Calculated results with some random noise added

A nearest-neighbor pair of a C_Ga substitution and a carbon atom occupying a gallium site in wurtzite GaN was studied in approximate HSE06, where its binding energy (positive if they attract) (Fermi level at mid-gap) equals 1.04 eV.
Within approximate r2SCAN, H_int(-1) in SiC (F-43m) (3C) (remark: The final single points moved r2SCAN's barrier by -0.21 eV, so it depends on the k-points, or on which electronic state a run finds; At the lowest form or the saddle a carrier is only weakly bound, and spreads over much of the supercell) is found to have an activation energy for migration (in all three dimensions) of 1.42 eV.
Within approximate HSE06, La on Hf's site next to Mg on Hf's site in monoclinic HfO2 (P21/c) (remark: the host may rearrange around La_Hf–Mg_Hf(0); the host may rearrange around La_Hf–Mg_Hf(-1)) is found to have a 0/-1 level, VBM-referenced of 0.52 eV.
Te replacing a Sb atom next to a missing Ga atom in zinc-blende GaSb was studied in approximate HSE06, where its binding energy in the neutral charge state equals 1.72 eV.
Within approximate HSE06, Ti on Ga's site next to a vacancy of O in β-Ga2O3 (C2/m) is found to have a ε(+1/0) above the valence band maximum of 3.42 eV.
Within approximate HSE06, the N_Se-V_W complex in bulk 2H-WSe2 (remark: N_Se–v_W(0) is lower with its parts further apart) is found to have a transition level above valence band (0/-1) of -0.24 eV.
The F_O-W_Hf pair in Hf0.5Zr0.5O2 in hafnia's polar orthorhombic form, with Hf and Zr in alternate (001) planes was studied in approximate HSE06, where its reaction energy gain for F_O(+1) + W_Hf(+1) → F_O–W_Hf(+2) equals -0.34 eV.
Within approximate r2SCAN, Sn on the Rh site paired with a Rh vacancy in fcc Rh is found to have a rate-limiting migration barrier (in all three dimensions) of 2.22 eV.
Within approximate HSE06, a complex of Be in place of one Al atom and C on the N site in 2H-AlN (remark: Be_Al–C_N(+6) can rearrange into a lower defect; Be_Al–C_N(+6) may not be converged; Be_Al–C_N(+4) may not be converged) is found to have a +6/+4 level, VBM-referenced of -0.26 eV.
Within approximate r2SCAN, Zr migration by the interstitial mechanism in Al2O3 (C2/m) (θ-phase, charge +4) (remark: r2SCAN's barrier changed by +0.51 eV from the smaller supercell to the larger, so it may not be converged in the cell's size; In r2SCAN a form with the displaced host atom further from the guest, or the host further rearranged, lies up to 0.3 eV below the lowest compact form) is found to have a kinetic barrier to long-range diffusion (along [0 1 0]) of 1.34 eV.
Interstitial As atoms [+5] in GeO2 (P42/mnm) (rutile) was studied in approximate r2SCAN, where its rate-limiting migration barrier (along [1 0 0]) equals 1.61 eV.
Within approximate HSE06, the Be_B-C_B pair in bulk hexagonal BN is found to have a 0/-1 level relative to the VBM of 5.4 eV.
Within approximate HSE06, a complex of substitutional Al on the Sc site and substitutional Al on the Sc site at nearest-neighbour separation in cubic Sc2O3 (Ia-3) is found to have a binding energy (positive if they attract) (between neutral defects) of -0.21 eV.
Within approximate HSE06, a C atom occupying a N site next to an O atom at an interstitial site in beta-Si3N4 is found to have a location of ε(0/-1) above the valence band edge of 1.26 eV.
Substitutional Al on the La site immediately neighbouring substitutional Si on the La site in hexagonal La2O3 was studied in approximate HSE06, where its +1/-1 thermodynamic level (from VBM) equals 4.34 eV.
The +2 state of interstitial Pt in MgO (Fm-3m) (rock-salt) was studied in approximate r2SCAN, where its rate-limiting migration barrier (in all three dimensions) equals 1.07 eV.